{"compound": "amorphous S₀.₆₈Si₀.₁₅Te₀.₀₉Ga₀.₀₈", "method": "ML-r²SCAN+D3", "remark": "a learned potential made the glass", "formation energy E_f [eV/atom]": -0.36}
{"compound": "rhombohedral Cr₃Fe₆Sb₃O₁₇", "space_group": "R3̄c", "method": "ML-r²SCAN+U and HSE06", "total (electronic + ionic) dielectric constant": 13.3}
{"compound": "C6H4N10S2Zn", "space_group": "C2/c", "method": "ML-r²SCAN+rVV10", "effective mass of electrons [mₑ]": 6.7}
{"compound": "rhombohedral Ba₄Al₆O₁₂Se", "space_group": "R3̄", "method": "ML-DFT-r2SCAN", "effective mass of electrons [mₑ]": 0.42}